A fitted model's guesses (not calculations):

Crystal  Symmetry  Case  Functional  Result
trigonal Ca3Sc2WO9  P-3m1  neutral V_O  ML-r2SCAN  change of the net moment by a vacancy 0.027 μB
triclinic Zn4TePd2Pt6Rh5  P-1  -  ML-r2SCAN  resistivity times mean free path along worst axis 18.7 ×10⁻¹⁶ Ω m²
Fe3Sn6Sb2Pd3Se6  R3m  -  ML-r2SCAN  lowest plasma frequency 1.21 eV
Mg5Al2In3Ga5S20  Cm  at 300 K  ML-r2SCAN  tunnelling percent of conductivity 6.5
Mn2Cu2Ge2Se11  P2/m  -  ML-r²SCAN+rVV10  zero point energy 27.8 meV/atom
TiSn3Cl8F3  C2  -  ML-r²SCAN+rVV10  distance to the next valence band 0.566 eV
Ba2PbV2O8  R3m  -  ML-r2SCAN  hole mass (along c) 4.9 m_e
CsCuZrTeS2  Cmcm  -  ML-r2SCAN  magnon bandwidth 124 meV
VNiTeSe  Pmna  -  ML-r²SCAN+rVV10  interband ε2 (0.75 eV) 15.3
orthorhombic C5H6F2O2  Ibam  -  ML-r²SCAN+rVV10  electron density of states mass 5.8 m_e
tetragonal YSnSe2  I4/mcm  -  ML-r²SCAN+rVV10  wavelength (dip in reflectance) 535 nm
V3C7O13Cl  P-1  -  ML-r²SCAN+U  isochoric specific heat at 298 K 0.745 J/(g K)